{"compound": "AgBr2Ca2ClFI", "space_group": "P-1", "system": "(0 0 1) face", "method": "ML-r²SCAN+rVV10", "surface energy γ [J/m²]": 0.10}
{"compound": "MoPt4Ta2TiW4", "space_group": "Pmmm", "system": "(0 2 1) face", "method": "ML-r2SCAN", "surface energy γ [J/m²]": 2.90}